At the ML-r²SCAN level, the (3 1 2̄) facet of GeSnZr (C2/m, no. 12) shows a surface energy γ of 1.00 J/m2.
According to ML-r²SCAN, the (0 1 0) facet of CaPd₂Si₉ (C2/c, no. 15) has a surface energy γ of 1.05 J/m2.